{"compound": "Ca1 Ru1 Zn1 Zr1", "space_group": "P4mm", "method": "ML-r2SCAN meta-GGA", "resistivity times mean free path [×10⁻¹⁶ Ω m²]": 17.6}
{"compound": "Ag2 O9 P3", "space_group": "P6_3/mcm", "method": "ML-r2SCAN meta-GGA", "resistivity times mean free path [×10⁻¹⁶ Ω m²]": 104}
{"compound": "Co1 Mg2 O36 S6", "space_group": "P321", "method": "ML-r2SCAN+rVV10", "resistivity times mean free path [×10⁻¹⁶ Ω m²]": 189}
{"compound": "Hf2 Nb1 Ni9", "space_group": "P4/mmm", "method": "ML-r2SCAN meta-GGA", "resistivity times mean free path [×10⁻¹⁶ Ω m²]": 23.6}
{"compound": "Al5 Pt2 Sr1", "space_group": "Immm", "method": "ML-r2SCAN meta-GGA", "resistivity times mean free path [×10⁻¹⁶ Ω m²]": 17.3}
{"compound": "La4 Mn9 Sc2 Ti2 V1", "space_group": "Pmma", "method": "ML-r2SCAN meta-GGA", "resistivity times mean free path [×10⁻¹⁶ Ω m²]": 25.1}
{"compound": "Ba2AgGe", "space_group": "P21/m", "method": "ML-r2SCAN meta-GGA", "resistivity times mean free path [×10⁻¹⁶ Ω m²]": 36.8}
{"compound": "Fe1 Ga2 Mg5", "space_group": "I4/mcm", "method": "ML-r2SCAN meta-GGA", "resistivity times mean free path [×10⁻¹⁶ Ω m²]": 20.8}
{"compound": "Au1 C2 Ga1 Ta4", "space_group": "P-6m2", "method": "ML-r2SCAN meta-GGA", "resistivity times mean free path [×10⁻¹⁶ Ω m²]": 17.8}
{"compound": "Cr1 Mg6 O8 V1", "space_group": "P4/mmm", "method": "ML-r2SCAN+U", "resistivity times mean free path [×10⁻¹⁶ Ω m²]": 89}
{"compound": "Ta6CrIr", "space_group": "Pca21", "method": "ML-r2SCAN meta-GGA", "resistivity times mean free path [×10⁻¹⁶ Ω m²]": 13.7}
{"compound": "Cr1 Hf1 Ni2", "space_group": "P4/mmm", "method": "ML-r2SCAN meta-GGA", "resistivity times mean free path [×10⁻¹⁶ Ω m²]": 13.4}
{"compound": "Ba3CaAu2", "space_group": "C2/m", "method": "ML-r2SCAN meta-GGA", "resistivity times mean free path [×10⁻¹⁶ Ω m²]": 35.3}
{"compound": "Al3 Cu2 La15 Ni4", "space_group": "I4/mcm", "method": "ML-r2SCAN meta-GGA", "resistivity times mean free path [×10⁻¹⁶ Ω m²]": 31.6}
{"compound": "Bi22 Ni3 Pd7 Y4", "space_group": "P-6", "method": "ML-r2SCAN+rVV10", "resistivity times mean free path [×10⁻¹⁶ Ω m²]": 26.2}
{"compound": "Rh4GeSi3", "space_group": "Pm", "method": "ML-r2SCAN meta-GGA", "resistivity times mean free path [×10⁻¹⁶ Ω m²]": 19.2}